Surrogate-model predictions

Ccce AuSn4(010) on Fm-3m ErAs(100); estimated r2SCAN+rVV10; ideal work of separation (W_sep) 1 J/m^2
Nb3Pt(111) on a GST124(0001) substrate; estimated r2SCAN+rVV10 (remark: this method failed a lab check: work of separation); ideal work of separation (W_sep) 2.81 J/m^2